Estimated by a model fitted to DFT

## Cd(0001) on NbSi2(11−21) (C40 type)
ML-estimated r2SCAN+rVV10 results
remark: this method has passed no lab check, and failed one on pairs that react
work of separation: 1.77 J/m²

## I4/mmm ZrH2(101)/P6_3mc GaN(11-20) junction
ML-estimated r2SCAN+rVV10 results
remark: this method failed a lab check: work of separation
work of separation: 1.82 J/m²

## P2_1/m In6S7(001)/I-42d AgAlTe2(110) junction
ML-estimated r2SCAN+rVV10 results
work of separation: 0.43 J/m²

## P-3m1 SrMg2Sb2(0001)/P6_3mc CdS(10-10) junction
ML-estimated r2SCAN+rVV10 results
work of separation: 0.79 J/m²

## Fm-3m Co2MnGa(100)/Pnma BiCuS2(001) junction
ML-estimated r2SCAN+rVV10 results
remark: this method failed a lab check: work of separation
work of separation: 2.05 J/m²

## Fm-3m RaF2(111)/I-42m Cu2HgGeS4(110) junction
ML-estimated r2SCAN+rVV10 results
work of separation: 1.09 J/m²

## P6_3/mcm Hf5Si3(10-10)/Pna2_1 ZnSiN2(010) junction
ML-estimated r2SCAN+rVV10 results
remark: this method failed a lab check: work of separation
work of separation: 3.21 J/m²

## I4/mcm Mo2B(001)/Pnma BaCO3(101) junction
ML-estimated r2SCAN+rVV10 results
remark: this method failed a lab check: work of separation
work of separation: 0.79 J/m²

## Pm-3m ScPt3(110)/P4_132 Ta3Al2C(110) junction
ML-estimated r2SCAN+rVV10 results
work of separation: 5.21 J/m²

## Pm-3m HoHg(110)/I222 Ag2BaSnS4(001) junction
ML-estimated r2SCAN+rVV10 results
remark: this method failed a lab check: work of separation
work of separation: 1.86 J/m²

## P6_3/mcm Ti5Si3(10-11)/Immm Ti3B4(001) junction
ML-estimated r2SCAN+rVV10 results
work of separation: 3.66 J/m²

## P-3m1 Ti2O(10-10)/C2/m TaTe2(20-1) junction
ML-estimated r2SCAN+rVV10 results
work of separation: 2.13 J/m²

## P6_3/m Si3N4(0001)/R-3 SbI3(0001) junction
ML-estimated r2SCAN+rVV10 results
work of separation: 0.78 J/m²

## Fd-3m LaPt2(110)/Fm-3m K2PtCl6(110) junction
ML-estimated r2SCAN+rVV10 results
remark: this method failed a lab check: work of separation
work of separation: 2.01 J/m²

## Y(0001) on C(110) (diamond structure)
ML-estimated r2SCAN+rVV10 results
remark: this method failed its lab check
work of separation: 4.72 J/m²

## P6_3/mmc Ti3Al(10-10)/P6_3/mmc Ru(0001) junction
ML-estimated r2SCAN+rVV10 results
work of separation: 5.15 J/m²